Estimates, from a fitted model

Example 2.3. YH1.692F0.188 has an ML-estimated formation enthalpy of -1.04 eV/atom.
Example 2.3. HClO3 has an ML-estimated refractive index of 1.5.
Example 2.3. Na4Zr3Se14 has an ML-estimated forbidden gap of 1.45 eV.
Example 2.3. DyCrH3SO7 has an ML-estimated atomic volume of 10.9 Å³.
Example 2.3. ClF5 has an ML-estimated forbidden gap of 4.94 eV.
Example 2.3. Na2HgSe2(H2O)2 has an ML-estimated forbidden gap of 2.29 eV.
Example 2.3. In4GeSe0.6S3.4 has an ML-estimated forbidden gap of 1.13 eV.
Example 2.3. Ba(AsO3)2 has an ML-estimated melting point of 1620 kelvins.
Example 2.3. La1.94Ga0.06LuTaO7 has an ML-estimated forbidden gap of 3.95 eV.
Example 2.3. La3GeCl3 has an ML-estimated atomic volume of 27 Å³.
Example 2.3. Li2Sn(InSe3)2 (space group P-3, no. 147) has an ML-estimated forbidden gap of 2.02 eV.
Example 2.3. Rb2Na2V2O7 has an ML-estimated atomic volume of 16.4 Å³.